# Learned estimates of DFT results for real and hypothetical materials (not first-principles results)

With ML-DFT-r2SCAN, we obtain for ScZn on top of Ge(001) an interface energy of -0.6 J/m².
Calculations on NiAs2 on ZnSe(001) with ML-DFT-r2SCAN yield an interface energy of 1.2 J/m².
Calculations on Er2Pt on top of Ga2AsP(001) with ML-DFT-r2SCAN yield an interface energy of -1.1 J/m².
With ML-DFT-r2SCAN, we obtain for YGa on top of InGaP2(001) an interface energy of -0.9 J/m².
With ML-DFT-r2SCAN, we obtain for VPt on top of GaAs(110) an interface energy of 0.9 J/m².
Calculations on IrSn2 on top of AlGaAs2(001) with ML-DFT-r2SCAN yield an interface energy of 1.0 J/m².
Calculations on Au2Ga on top of Si(111) with ML-DFT-r2SCAN yield an interface energy of 0.3 J/m².
Calculations on Rh2Si on top of 4H-SiC(0001) with ML-DFT-r2SCAN yield an interface energy of 1.4 J/m².
Calculations on CaPb3 on top of Si(110), with Mg segregated at the interface with ML-DFT-r2SCAN yield an interface energy of 0.6 J/m².
With ML-DFT-r2SCAN, we obtain for LaRu2 on c-BN(001) an interface energy of 2.8 J/m².
With ML-DFT-r2SCAN, we obtain for Ag3In on top of InAlP2(110) an interface energy of 0.7 J/m².
Calculations on Ta2B on top of In2AsP(001) with ML-DFT-r2SCAN yield an interface energy of 0.9 J/m².